Machine-learning estimates, not calculations

* tetragonal MoO2(101)/rhombohedral KNdS2(10-14) stack: surrogate r2SCAN+rVV10 (remark: this method failed a lab check: work of separation) separation work 0.96 J/m^2
* tetragonal Ta5Si3(101)/cubic YH2(110) stack: surrogate r2SCAN+rVV10 separation work 2.65 J/m^2